Values estimated by a neural network for known or invented materials (not first-principles results).

* glassy silicon-antimony-tellurium (21 at.% Si, 17 at.% Sb and 62 at.% Te): ML-r2SCAN+D3 (remark: a learned potential made the glass) per-atom formation energy 0.0 eV/atom
* glassy Al₂₃.₃La₉.₃Si₆.₂O₆₁.₂: ML-DFT-r2SCAN (remark: a learned potential made the glass) per-atom formation energy -3.3 eV/atom
* amorphous Sb65Y35 oxynitride with 31% N: ML-DFT-r2SCAN (remark: a learned potential made the glass) per-atom formation energy -1.8 eV/atom
* amorphous Si15Ge6S79: ML-r2SCAN+D3 (remark: a learned potential made the glass) per-atom formation energy -0.3 eV/atom
* glassy Ge₂₂.₁La₇.₅Al₆O₆₄.₄: ML-DFT-r2SCAN (remark: a learned potential made the glass) per-atom formation energy -2.6 eV/atom
* glassy antimony-selenium (27 at.% Sb and 73 at.% Se): ML-r2SCAN+D3 (remark: a learned potential made the glass) per-atom formation energy -0.1 eV/atom
* amorphous Sb18Ge14Se37Te31: ML-r2SCAN+D3 (remark: a learned potential made the glass) per-atom formation energy -0.1 eV/atom
* amorphous Ge21As7Si15Se49S8: ML-r2SCAN+D3 (remark: a learned potential made the glass) per-atom formation energy -0.2 eV/atom
* glassy Si₁₈.₂Sc₉.₈Al₆.₉Y₁.₅O₆₃.₆: ML-DFT-r2SCAN (remark: a learned potential made the glass) per-atom formation energy -3.2 eV/atom
* amorphous Te28As23S45Se4: ML-r2SCAN+D3 (remark: a learned potential made the glass) per-atom formation energy 0.0 eV/atom
* glassy Al₂₄.₅Ta₈.₃Si₃.₂O₆₄: ML-DFT-r2SCAN (remark: a learned potential made the glass) per-atom formation energy -3.1 eV/atom
* amorphous As72Sc24Mg4 oxynitride with 6% N: ML-DFT-r2SCAN (remark: a learned potential made the glass) per-atom formation energy -2.2 eV/atom